Machine-learning estimates, not calculations

Compound, Symmetry, Case, Theory, Remark, Result
zinc-blende ZnS, F4̄3m, silver atom occupying a zinc lattice site complexed with a magnesium atom occupying a zinc lattice site (Ag_{Zn}–Mg_{Zn}), ML-estimated HSE06, -, "E_bind (neutral defects, positive = bound) 0.1 eV"
silicon, -, carbon substitutional complexed with a palladium substitutional (C_{Si}–Pd_{Si}), surrogate HSE06, -, "E_bind (C_{Si}⁰ + Pd_{Si}⁰ -> (C_{Si}-Pd_{Si})⁰, positive = bound) 0.62 eV"
CuAu-I ordered InGaAs2, P-4m2, "vacancy of Ga next to interstitial N, an ordered alloy", ML-predicted HSE06, -, "E_bind (V_{Ga}²⁻ + Nᵢ⁰ -> (V_{Ga}-Nᵢ)²⁻, positive = bound) 1.45 eV"
4H-silicon carbide, P6₃mc, aluminum atom occupying a carbon lattice site complexed with copper at an interstitial site (Al_{C}–Cuᵢ), ML-HSE06, shallow levels aren't counted, (+/2+) defect level above the top of the valence band 0.4 eV
monoclinic IGZO, P2/m, "tantalum atom occupying an indium lattice site complexed with a zirconium atom occupying a zinc lattice site (Ta_{In}–Zr_{Zn}), alloy in an ordered configuration", ML-estimated HSE06, -, "E_bind (neutral defects, positive = bound) -0.85 eV"
zinc oxide, -, yttrium atom occupying a zinc lattice site complexed with sodium at an interstitial site (Y_{Zn}–Naᵢ), estimated HSE06, -, "E_bind (Y_{Zn}⁺ + Naᵢ⁺ -> (Y_{Zn}-Naᵢ)²⁺, positive = bound) -0.45 eV"
HfZrO4, Pc, "C on O's site next to I on O's site, an ordered alloy", ML-predicted HSE06, shallow levels aren't counted, (3-/-) defect level above the top of the valence band 5.16 eV
aluminum nitride, -, nickel atom occupying an aluminum lattice site complexed with a nitrogen vacancy (Ni_{Al}–V_{N}), ML-estimated HSE06, shallow levels aren't counted, (-/0) defect level above the top of the valence band 4.02 eV
α-quartz germanium dioxide, -, "V_{O}-mediated Br_{O} diffusion, q=+1", estimated r²SCAN, -, migration barrier 3.43 eV
β-silicon nitride, -, cadmium atom occupying a silicon lattice site complexed with manganese at an interstitial site (Cd_{Si}–Mnᵢ), ML-estimated HSE06, shallow levels aren't counted, (+/2+) defect level below the bottom of the conduction band 5.27 eV
HfSiO4, I41/amd, Be on Hf's site next to Na on Si's site, ML-predicted HSE06, -, "E_bind (neutral defects, positive = bound) 2.77 eV"
α-quartz silica, P3₂21, aluminum atom occupying a silicon lattice site complexed with a selenium atom occupying an oxygen lattice site (Al_{Si}–Se_{O}), surrogate HSE06, -, "E_bind (Al_{Si}⁻ + Se_{O}⁺ -> (Al_{Si}-Se_{O})⁰, positive = bound) 1.81 eV"
cubic indium oxide, -, hafnium atom occupying an indium lattice site complexed with a tungsten atom occupying an indium lattice site (Hf_{In}–W_{In}), ML-HSE06, shallow levels aren't counted, (3+/4+) defect level above the top of the valence band 2.22 eV
fluorite calcium fluoride, -, boron atom occupying a calcium lattice site complexed with a tungsten atom occupying a calcium lattice site (B_{Ca}–W_{Ca}), surrogate HSE06, shallow levels aren't counted, (-/0) defect level above the top of the valence band 7.37 eV
monoclinic zirconia, -, chlorine atom occupying an oxygen lattice site complexed with a gallium atom occupying an oxygen lattice site (Cl_{O}–Ga_{O}), ML-predicted HSE06, shallow levels aren't counted, (-/0) defect level above the top of the valence band 3.96 eV
monoclinic gallium oxide, -, chlorine at an interstitial site complexed with hydrogen at an interstitial site (Clᵢ–Hᵢ), ML-predicted HSE06, shallow levels aren't counted, (0/+) defect level above the top of the valence band 2.94 eV